## Fe3Ta2TiHf (space group P-6m2, no. 187)
ML-r²SCAN, quasi-harmonic to first order results
mean linear thermal expansion coefficient at 300 K from r2SCAN: 7 ppm/K

## interface of GaAsSb (Sb content 56.25%) with AlAsP (P content 25%), coherently strained to (110)-oriented GaAs0.4375Sb0.5625
ML-HSE06+SOC results
remark: this method failed a lab check
hole barrier from GaAs0.4375Sb0.5625 into AlAs0.75P0.25: 0.9 eV

## Au5Pd7 (space group C2/m, no. 12)
ML-r²SCAN results
K_0: 171 GPa

## ZnRh2Ni (space group P4mm, no. 99)
ML-r²SCAN results
K_0: 211 GPa

## Al3Ba3As5 (space group R-3c, no. 167), Au dopant on an Al site (AuAl)
ML-HSE06 results
remark: further charges may be stable
transition level ε(0/1−) measured from the VBM: 0.6 eV

## ZrCa6O8 (space group Fm-3m, no. 225)
ML-r²SCAN results
estimated bandgap: 4.7 eV

## Sb2Se2Te (space group R-3m), Sb migration by the vacancy mechanism, charge: 3, path: the easiest
ML-HSE06 on a learned potential's paths results
migration barrier: 1.0 eV

## Ca4Al3CrB4Rh16 (space group C2/m, no. 12), paired Al-on-Ca and Ca-on-Al antisites, charge: 0
ML-r²SCAN results
swap energy ΔE_swap for two nearby atoms: 1.6 eV

## AlSiSb4Se8 (space group I-43m, no. 217)
ML-r²SCAN results
estimated bandgap: 0.0 eV

## PdRhZrMg (space group F-43m, no. 216)
ML-r²SCAN results
shear modulus: 33 GPa

## ML ZrSe2/Bi(01-12) interface
ML-r²SCAN+rVV10 with HSE06 band edges results
remark: this method failed a lab check
Φ_Bn: 0.2 eV

## LaCuSe2 (space group P21/c)
an ML model of an optimally tuned hybrid with spin-orbit coupling results
estimated bandgap: 1.8 eV

## crystalline Ta3LuN4 on amorphous HfO2
ML-r²SCAN results
remark: a learned potential made the glass; this method failed a lab check
WF_eff: 4.1 eV

## In2TlF7 (space group Imm2, no. 44)
ML-r²SCAN+rVV10 results
K_0: 66 GPa

## AgYBaSe3 (space group Cmcm, no. 63), Sr dopant on a Se site (SrSe), optimal growth conditions for forming the defect
ML-r²SCAN+rVV10 with HSE06 band edges results
remark: further charges may be stable
formation energy with the Fermi level at midgap: 4.3 eV

## ZrInN2 (space group R-3m, no. 166), (0001) surface plane
ML-RPBE results
DFT (RPBE) adsorption energy for H*: -0.1 eV